According to ML-hybrid DFT (HSE06), O vacancy in MgTiO3 [R3c] (remark: further charges may be stable) has a (0/−1) charge transition level above the VBM of 4.6 eV.
According to ML-DFT (r2SCAN), KCrGeSe3 [Fdd2] has a bulk elastic modulus of 31 GPa.
According to ML-r2SCAN+rVV10, amorphous As33Ti29Pb27Ag11 (remark: a learned potential made the glass) has an energy of formation of -0.2 eV per atom.
According to ML-DFT (r2SCAN), ZrNi₄Al₃ [No. 166] has an E_form of -0.6 eV per atom.
At the ML-r2SCAN+rVV10 level, gold-titanium-antimony-selenium glass (25 at.% Au, 19 at.% Ti, 28 at.% Sb and 28 at.% Se) (remark: a learned potential made the glass) shows an elastic modulus of 44 GPa.
According to ML-DFT (r2SCAN), SmNbRu₂ [No. 139] has a plasma frequency ωp of 3.8 eV.
At the ML-hybrid DFT (HSE06) level, Li_Mg in calcium titanate-type magnesium aluminate (remark: further charges may be stable) shows a (0/−1) charge transition level above the VBM of 0.7 eV.
According to ML-r2SCAN+rVV10, the tantalum disulfide–ML zirconium trisulfide interface has an ideal work of separation (unrelaxed) of 0.3 J m⁻².
At the ML-hybrid DFT (HSE06) level, C₇H₉ClN₄Se [No. 2] shows an estimated Eg of 3.3 eV.
At the ML-r2SCAN+rVV10 level, zirconium-nitrogen-hydrogen glass (69 at.% Zr, 13 at.% N and 18 at.% H, mass density 2.341 g cm⁻³) (remark: a learned potential made the glass) shows an energy of formation of -0.5 eV per atom.
At the ML-hybrid DFT (HSE06) level, Rb₆W₂O₉ [No. 225] shows an estimated Eg of 3.7 eV.
At the ML-r2SCAN+U+rVV10 level, Fe₄SiPdBr₁₆ [No. 142] shows a mh* of 11 m_0.
At the ML-hybrid DFT (HSE06) level, Mg_Cu in Mg₇Ga₂Cu₂Te₂SeS₈ [No. 31] (remark: further charges may be stable) shows a (+1/0) charge transition level above the VBM of 2.5 eV.
According to ML-DFT (r2SCAN), Mg₂₄Si₁₈.₉O₄₈N₉.₁ glass (remark: a learned potential made the glass) has a ΔEf of -2.6 eV per atom.
According to ML-r2SCAN+rVV10 with HSE06 band edges, Fm-3m Co₂FeAl(100)/Fd-3m magnesium indium sulfide (100) (remark: this method failed a lab check) has a Schottky barrier height for electrons of 0.5 eV.
According to ML-r2SCAN+rVV10 with HSE06 band edges, Pm-3m YZn(100)/Fm-3m potassium telluride (111) (remark: this method failed a lab check) has a Schottky barrier height for electrons of 0.2 eV.
At the ML-DFT (r2SCAN) level, RaAg₆O₄ (001) [No. 52] shows a surface energy per unit area of 0.7 J m⁻².
According to ML-DFT (r2SCAN), amorphous SiO2/HfO2 with an oxide layer of 75% Sr and 25% Nd (remark: a learned potential made the glass; this method failed a lab check; the HfO2 is largely crystalline) has a ΔVth of -1.04 V.
At the ML-r2SCAN+rVV10 level, In₃₁.₈La₄.₉Mg₄.₁O₅₉.₂ glass (remark: a learned potential made the glass) shows a density ρ of 6.5 g/cm^3.
At the ML-r2SCAN+rVV10 with HSE06 band edges level, P6₃/mmc zirconium(10-10)/C2/c tantalum pentoxide (100) (remark: this method failed a lab check) shows a Schottky barrier height for electrons of 0.4 eV.
According to an ML model of a dielectric-dependent hybrid + SOC, the interface of Pb₀.₅Sr₀.₅SnO₃ with bismuth scandate, coherently strained to (001)-oriented PbTiO₃ (remark: this method failed a lab check) has a valence band offset (Sr₀.₅Pb₀.₅SnO₃ relative to BiScO₃) of -0.3 eV.
At the ML-DFT (r2SCAN) level, Y2Rh4IrB4 [Fmmm] shows a bulk elastic modulus of 210 GPa.
At the ML-hybrid DFT (HSE06) level, C₈H₂₁NO₄S [No. 2] shows an estimated Eg of 7.2 eV.
According to ML-hybrid DFT (HSE06), SrPtO₃ [No. 186] has an estimated Eg of 3.7 eV.
At the ML-r2SCAN with HSE06 band edges level, iridium on gallium nitride (000-1) (remark: this method failed a lab check) shows a Schottky barrier height for electrons of 1.1 eV.
According to ML-DFT (r2SCAN), Er₅Si₃C (10-12) [No. 193] has a surface energy per unit area of 1.2 J m⁻².
At the ML-hybrid DFT (HSE06) level, C₈H₈F₁₈O₈ [No. 2] shows an estimated Eg of 7.1 eV.
At the ML-DFT (r2SCAN) level, the (100) surface of Cr5Fe [Cmmm] shows a vacuum work function of 4.6 eV.
At the ML-r2SCAN+rVV10 level, Pm-3m NbO(110) on P-4m2 HgCdTe2(100) [zincblende (110)], fit 3 (remark: this method failed a lab check) shows an ideal work of separation of 1.3 J m⁻².
At the ML-r2SCAN with HSE06 band edges level, Zr_La in LaY₇O₁₂ [No. 15] (in the growth environment that most promotes this defect) (remark: further charges may be stable) shows an energy of defect formation with the Fermi level at the gap centre of -1.3 eV.
According to ML-r2SCAN with HSE06 band edges, MgRh on gallium nitride (10-10) (remark: this method failed a lab check) has a Schottky barrier height for electrons of 1.4 eV.
At the ML-DD-RSH-CAM level, Mg_Na in NaMg₂AlS₄ [No. 121] (remark: further charges may be stable) shows a (+1/0) charge transition level above the VBM of 5.3 eV.